Formula, Space group, System, Method, Remark, Result
monoclinic TlReOCl4, C2/m, -, ML-r2SCAN+rVV10, -, incompressibility 30.0 GPa
Te0.44Sb0.3S0.21Ge0.05 glass, -, -, ML-r2SCAN+D3, a learned potential made the glass, estimated electronic gap not counting tail states 1.14 eV
AgCuZnSnSe4, I-4, "F on Se's site, in the growth that favours it most", ML-r2SCAN+rVV10 with HSE06 band edges, further charges may be stable, E_form (EF at midgap) 1.34 eV
trigonal Hf9Ta2Cu16Si2Ru5, P3m1, -, ML-r²SCAN, -, E_form -0.35 eV/atom
LaOF, P4/nmm, -, ML-r²SCAN, without LO-TO splitting, top zone-centre optical mode 466 cm⁻¹
amorphous As76Hf12Sn12 oxide, -, -, ML-r2SCAN+rVV10, a learned potential made the glass, formation energy per atom -1.81 eV/atom
Fe0.37Nb0.31Si0.17Ta0.15 glass, -, -, ML-r²SCAN, a learned potential made the glass, material density 9.15 g cm⁻³
Al5Sn4B15S5F15, P4/mmm, -, ML-r²SCAN, -, resistivity ρ at 300 K 37.9 micro-ohm cm
Zr0.44Ta0.33Y0.23O2.05 glass, -, -, ML-r2SCAN+rVV10, a learned potential made the glass, elastic modulus (E) 120 GPa
Ti0.66Si0.27H0.07 glass (2.423 g/cm3), -, -, ML-r2SCAN+rVV10, a learned potential made the glass, formation energy per atom -0.31 eV/atom
Se0.84Ge0.08Sb0.08 glass, -, -, ML-HSE06, a learned potential made the glass, estimated electronic gap not counting tail states 2.02 eV
"GaP/In0.4375Al0.1875Ga0.375As0.6875Sb0.3125 interface, coherently strained to (110)-oriented GaP", -, -, ML-HSE06 + spin-orbit coupling, this method failed a lab check, conduction band discontinuity ΔEc (positive if higher in In0.4375Al0.1875Ga0.375As0.6875Sb0.3125) -0.69 eV
Fm-3m CaO(100) on Fm-3m CeO2(111), -, -, ML-r2SCAN+rVV10 with HSE06 band edges, -, valence band discontinuity ΔEv (positive if higher in CaO) 1.01 eV
In0.875Ga0.125As/Al0.1875Ga0.8125As0.125Sb0.875 on GaSb(001), -, -, ML-HSE06 + spin-orbit coupling, this method failed a lab check, valence band discontinuity ΔEv (positive if higher in In0.875Ga0.125As) -0.42 eV
triclinic Rb3MnRh2Hf4O14, P-1, T/K = 300, ML-r²SCAN, -, isotopically pure κph 4.3 W/(m K)
orthorhombic NiSnSb2Rh2, Amm2, -, ML-r²SCAN, -, incompressibility 140 GPa
cubic Ca3HfO, Pm-3m, -, ML-r2SCAN+rVV10, -, estimated energy gap 0.00 eV
orthorhombic Sr5Zr3F22, P21212, "(001) facet, from the bulk band edges", ML-HSE06, -, valence band maximum below the vacuum level 9.70 eV
SrTh4Co3I6Cl18, P2/c, -, ML-r2SCAN+rVV10, -, hole effective mass mp* 5.8 m_e
tetragonal K4GeSe4, P-421c, "(210) facet, from the bulk band edges", ML-r2SCAN+rVV10, -, valence band maximum below the vacuum level 4.07 eV
triclinic ordered Rb1.5K0.5USe3, P-1, -, ML-r2SCAN+rVV10, -, estimated energy gap 0.51 eV
orthorhombic Li4Mg4MoN6, Pmn21, "(010) facet, from the bulk band edges", ML-r²SCAN, -, valence band maximum below the vacuum level 4.26 eV
La2Ni3 on β-Ga2O3(-201), -, -, ML-r²SCAN, -, specific interfacial energy -4.05 J/m2
rhombohedral Y8AsP4Te3, R-3m, -, ML-r²SCAN, -, E_form -1.84 eV/atom